Task: estimate the ML-r2SCAN result for amorphous Ta₂O₅–BaO (57.5 mol% Ta₂O₅, 42.5 mol% BaO) (remark: a learned potential made the glass).
Answer: static dielectric constant 16.3

Task: estimate the ML-r2SCAN result for amorphous ZnO–GeO₂–P₂O₅ (79.4 mol% ZnO, 14.8 mol% GeO₂, 5.8 mol% P₂O₅) (remark: a learned potential made the glass).
Answer: static dielectric constant 10.8

Task: estimate the ML-r2SCAN result for amorphous Si60Ba27Al13 oxynitride with 65% N (remark: a learned potential made the glass).
Answer: static dielectric constant 10.9

Task: estimate the ML-r2SCAN result for amorphous SnO₂–Al₂O₃–In₂O₃ (65.8 mol% SnO₂, 22.1 mol% Al₂O₃, 12.1 mol% In₂O₃) (remark: a learned potential made the glass).
Answer: static dielectric constant 13.2